Surrogate-model predictions

Compound, Theory, Remark, Work of separation [J/m²]
cubic RuAl(110)/rhombohedral Ag3AsSe3(11-20) junction, ML-estimated r2SCAN+rVV10, this method failed a lab check: work of separation, 1.91
P63mc MoN(11-20) on I4/mcm TiSb2(110), ML-estimated r2SCAN+rVV10, -, 2.79
Cmcm CaAg(010) on R3m KNO3(11-20), ML-estimated r2SCAN+rVV10, this method failed a lab check: work of separation, 1.05
bcc V(110)/tetragonal AgGaSe2(101) junction, ML-estimated r2SCAN+rVV10, this method failed a lab check: work of separation, 2.53
TiAl(101)/ZrC(001), ML-estimated r2SCAN+rVV10, "this method has passed no lab check, and failed one on pairs that react", 2.51
tetragonal YSi2(103)/monoclinic CuAl(10-1) junction, ML-estimated r2SCAN+rVV10, -, 2.15
cubic HfB12(110)/monoclinic ScTaO4(110) junction, ML-estimated r2SCAN+rVV10, this method failed a lab check: work of separation, 2.22
TiN(001)/LaGaO3(010), ML-estimated r2SCAN+rVV10, this method failed a lab check: a work of adhesion's change between two substrates, 2.96